Learned estimates of DFT results for possibly hypothetical materials (not calculations)

crystal & method & remark & result \\
\hline
amorphous Nb$_{0.9}$Sc$_{0.1}$O$_{2.4}$/4H-SiC gate stack & ML-r2SCAN with hybrid band edges & a learned potential made the glass; this method failed a lab check & conduction band offset (Nb$_{0.9}$Sc$_{0.1}$O$_{2.4}$ relative to 4H-SiC) -0.16 eV \\
amorphous Zr$_{0.8}$Mg$_{0.2}$O$_{1.8}$/Si gate stack & ML-r2SCAN with hybrid band edges & a learned potential made the glass; this method failed a lab check & conduction band offset (Zr$_{0.8}$Mg$_{0.2}$O$_{1.8}$ relative to Si) 1.29 eV \\
amorphous Sc$_{0.9}$La$_{0.1}$O$_{0.91}$N$_{0.39}$/Ge gate stack & ML-r2SCAN with hybrid band edges & a learned potential made the glass; this method failed a lab check & conduction band offset (Sc$_{0.9}$La$_{0.1}$O$_{0.91}$N$_{0.39}$ relative to Ge) 1.97 eV \\
amorphous Si$_{0.7}$Al$_{0.3}$O$_{1.59}$N$_{0.18}$/1L-WS$_{2}$ gate stack & ML-r2SCAN with hybrid band edges & a learned potential made the glass; this method failed a lab check & conduction band offset (Si$_{0.7}$Al$_{0.3}$O$_{1.59}$N$_{0.18}$ relative to WS$_{2}$) 2.36 eV \\
amorphous Ge$_{x}$Hf$_{1-x}$O$_{2}$ (x = 0.7)/1L-MoTe$_{2}$ gate stack & ML-r2SCAN with hybrid band edges & a learned potential made the glass; this method failed a lab check & conduction band offset (Ge$_{0.7}$Hf$_{0.3}$O$_{2}$ relative to MoTe$_{2}$) 0.52 eV \\
amorphous Sc0.8Zn0.2O1.4 on GaN & ML-r2SCAN with hybrid band edges & a learned potential made the glass; this method failed a lab check & conduction band offset (Sc$_{0.8}$Zn$_{0.2}$O$_{1.4}$ relative to GaN) 1.46 eV \\
amorphous Ho$_{0.9}$Sc$_{0.1}$O$_{1.09}$N$_{0.27}$/4H-SiC gate stack & ML-r2SCAN with hybrid band edges & a learned potential made the glass; this method failed a lab check; 4f levels left out & conduction band offset (Ho$_{0.9}$Sc$_{0.1}$O$_{1.09}$N$_{0.27}$ relative to 4H-SiC) -0.18 eV \\
amorphous Sc$_{0.7}$Sr$_{0.3}$O$_{1.35}$/4H-SiC gate stack & ML-r2SCAN with hybrid band edges & a learned potential made the glass; this method failed a lab check & conduction band offset (Sc$_{0.7}$Sr$_{0.3}$O$_{1.35}$ relative to 4H-SiC) 0.39 eV \\